However they are worded, all statements below give machine-learned estimates of the named method's results, not calculations or measurements. Some random noise has been added.

Within ML-estimated HSE06, the neutral-state binding energy for O substituting for Se directly beside a single Ru adatom in monolayer WSe2 comes to 0.4 eV.
As for substitutional F on the C site directly beside the Zr_i defect in 3C-SiC, the binding energy (separated minus paired, all defects neutral) with ML-estimated HSE06 comes out at 3.6 eV.
As for Se substituting for As next to the Li-on-Ga substitution in InGaAs2, the pair binding strength (energy by which the neutral pair lies below its separate neutral constituents) with ML-estimated HSE06 comes out at 1.6 eV.
The entry for a pair of adjacent defects in zinc-blende GaAs comprising Ge at a site normally held by Ga and the Mo_Ga substitutional defect records the ML-estimated HSE06 association energy (energy released on pairing, with all species neutral) as about 0.5 eV.
Entry for a complex of one vanadium atom in an interstitial position and Re occupying one In site at nearest-neighbour separation in bixbyite In2O3: ML-estimated HSE06 neutral-pair binding energy (positive when the pair is more stable than its separate neutral parts) = 1.06 eV.
System: one Li atom in an interstitial position and the Sc interstitial in adjacent positions in the wurtzite ZnO lattice; functional: ML-estimated HSE06; defect binding energy (pair and separate parts all uncharged, positive means bound): -0.01 eV.
Based on ML-estimated HSE06, the pair binding energy (neutral charge states, negative if unbound) for a single Cl atom replacing Te and one Y atom in place of a host Zn atom on neighbouring sites in ZnTe is estimated at 0.60 eV.
If you need the neutral complex binding energy for a complex of the Pd_i defect and an interstitial Al atom at nearest-neighbour separation in zircon, ZrSiO4, ML-estimated HSE06 gives 0.93 eV.
The predicted complex binding energy (sum of the two neutral formation energies minus that of the neutral pair) for Ag at an interstitial site directly beside As at a site normally held by Hf in monoclinic HfO2, using ML-estimated HSE06, is 2.2 eV.
Turning to the product of one Fe atom in an interstitial position falling into the V_W defect in bulk 2H-WSe2, the ML-estimated HSE06 pair binding strength (energy by which the neutral pair lies below its separate neutral constituents) amounts to 3.6 eV.
What does ML-estimated HSE06 give for the pairwise binding energy of substitutional Cd on the Sn site with the Pt_Sn substitutional defect as its nearest neighbour in rutile SnO2 (remark: all defects neutral)? about 0.49 eV.
Note on one Zr atom in an interstitial position as a nearest neighbour of an extra Nb atom between lattice sites in InGaZnO4: binding energy (cost of moving the two defects far apart, all species neutral) with ML-estimated HSE06 is -0.3 eV.
Question: For a single Ca atom replacing Be next to a single Cl interstitial in wurtzite BeO (remark: all defects neutral), what is the defect-defect binding energy in ML-estimated HSE06? Answer: 0.9 eV.
ML-estimated HSE06 predicts the binding energy (energy released when two neutral defects form a neutral pair) for SiC (F-43m) with Re on the Si sublattice sitting right next to the Cl_C substitutional defect to be 2.0 eV.
Going by ML-estimated HSE06, the binding energy (energy released when two neutral defects form a neutral pair) for the nearest-neighbour pair of a single La atom replacing Zr and one Sb atom in place of a host O atom in monoclinic ZrO2 should be about 1.7 eV.
Method: ML-estimated HSE06; property: neutral complex binding energy; structure: a pair of adjacent defects in anatase TiO2 comprising the O monovacancy and Au substituting for Ti; value: 4.5 eV.
The predicted binding energy (neutral pair relative to its separate neutral parts, positive if bound) for Al at an interstitial site in the first coordination shell of the Pd interstitial in rutile GeO2, using ML-estimated HSE06, is about 0.8 eV.
